Estimates for ideal, clean interfaces

Pm-3m Sr3SnO(100)/Cmcm HfSi2(010)
functional: ML-estimated r2SCAN+rVV10
ideal work of separation (W_sep): 2.23 J/m²

P63/mmc Zn(0001)/C2/m ZnV2O6(001)
functional: ML-estimated r2SCAN+rVV10
remark: this method failed a lab check: work of separation
ideal work of separation (W_sep): 0.48 J/m²

P4/mmm PdHg(110)/Fm-3m Pb(111)
functional: ML-estimated r2SCAN+rVV10
ideal work of separation (W_sep): 1.5 J/m²

Pb(001) on Ca-ended CaZrO3(010) (orthorhombic perovskite structure)
functional: ML-estimated r2SCAN+rVV10
remark: this method failed a lab check: a work of adhesion's change between two substrates
separation work: 0.55 J/m²

R-3m PdCoO2(0001)/R-3m Sb(0001)
functional: ML-estimated r2SCAN+rVV10
ideal work of separation (W_sep): 2.68 J/m²

P63/mmc Mg(10-11)/Cmcm BaPd(111)
functional: ML-estimated r2SCAN+rVV10
ideal work of separation (W_sep): 1.47 J/m²

Pnnm CuSe2(010)/Pca21 ZrO2(210)
functional: ML-estimated r2SCAN+rVV10
remark: this method failed a lab check: work of separation
ideal work of separation (W_sep): 0.66 J/m²

I4/mcm CuAl2(211)/Fm-3m Pb(100)
functional: ML-estimated r2SCAN+rVV10
ideal work of separation (W_sep): 1.31 J/m²